| Compound | Space group | Theory | Result |
|---|---|---|---|
| Tl2SnI5F | I4mm | ML-r²SCAN+rVV10 | hole effective mass 0.7 m_e |
| Rb₄Li₂TaNbS₈ | P1 | ML-r²SCAN+rVV10 | hole effective mass 3.0 m_e |
| K₃PaSe₄ | Cmmm | ML-r²SCAN+rVV10 | hole effective mass 1.5 m_e |
| KCd₂Br₅ | P2₁/m | ML-r²SCAN+rVV10 | hole effective mass 2.6 m_e |
| K₂TlRuCl₆ | Fm3̄m | ML-r²SCAN+rVV10 | hole effective mass 5 m_e |
| NaCa3SiS3 | I-43m | ML-r²SCAN | hole effective mass 3 m_e |
| Rb₂CsGaI₄ | P3m1 | ML-r²SCAN+rVV10 | hole effective mass 4 m_e |
| ZnCdO₂ | I4̄2d | ML-r²SCAN | hole effective mass 1.6 m_e |
| Ba₆As₃P | P2₁/c | ML-r²SCAN+rVV10 | hole effective mass 3.1 m_e |
| Li₂AgAsBr₆ | Fm3̄m | ML-r²SCAN+rVV10 | hole effective mass 0.6 m_e |
| Cs2Cr2ThSe6 | C2/m | ML-r²SCAN+rVV10 | hole effective mass 1.9 m_e |
| Ca₉MnFe₃W₃O₂₂ | P2₁ | ML-r²SCAN+U | hole effective mass 11 m_e |
| Na4CrVTe2O12 | P1 | ML-r²SCAN | hole effective mass 9 m_e |
| SnMgF₆ | R3̄ | ML-r²SCAN | hole effective mass 12 m_e |
| BaBiO₂F | Cmcm | ML-r²SCAN | hole effective mass 3.0 m_e |
| Li2Sc2Tl4Br9Cl3 | Pmc21 | ML-r²SCAN+rVV10 | hole effective mass 1.4 m_e |
| InNb₄Te₄Se₄ | R3m | ML-r²SCAN+rVV10 | hole effective mass 7 m_e |
| Rb₄KCuO₃ | Immm | ML-r²SCAN+rVV10 | hole effective mass 7 m_e |
| ZrSnBr₆ | C2/m | ML-r²SCAN+rVV10 | hole effective mass 0.8 m_e |
| Rb2ZrMoN4 | I-4 | ML-r²SCAN | hole effective mass 1.3 m_e |
| Rb₂KScCl₆ | Fm3̄m | ML-r²SCAN+rVV10 | hole effective mass 2.8 m_e |
| Ta₃ZnCo₂Au₃F₂₆ | P1̄ | ML-r²SCAN | hole effective mass 14 m_e |
| RbNbO3 | Cmce | ML-r²SCAN, without spin-orbit coupling, averaged at 300 K, over all directions | mean hole effective mass mh* 4 m_e |
| Sr2ZnWO6 | I4/m | ML-r²SCAN | hole effective mass 1.5 m_e |
| RbYSeTe | P63mc | ML-r²SCAN+rVV10 | hole effective mass 0.7 m_e |
| Sr₂BiAlO₅ | Pc | ML-r²SCAN | hole effective mass 3.2 m_e |
| Ba₂CaSeO₆ | P2₁/c | ML-r²SCAN | hole effective mass 4 m_e |
| Gd₂YO₃ClF₂ | P4/nmm | ML-r²SCAN+rVV10 | hole effective mass 1.8 m_e |
| Fe₂ZrWO₈ | P1 | ML-r²SCAN+U | hole effective mass 4 m_e |
| Na3VO4·3H2O | R3 | ML-r²SCAN | hole effective mass 18 m_e |
| Ge₄Bi₃AsS₁₄ | P1̄ | ML-r²SCAN | hole effective mass 2.7 m_e |
| TlNiInI₆ | P6₃/mmc | ML-r²SCAN+rVV10 | hole effective mass 1.3 m_e |